# A fitted model's guesses for materials that may not exist (not calculations)

La2Ni4Ge3Sn (P-4m2)
functional: ML-r²SCAN
Drude plasma energy ħΩ_p: 4.27 eV

amorphous silicon niobium oxynitride (Si0.85Nb0.15O0.83N0.83)
functional: ML-r2SCAN with HSE06's shift
remark: a learned potential made the glass; this method failed a lab check
estimated Tauc bandgap E_g: 3.44 eV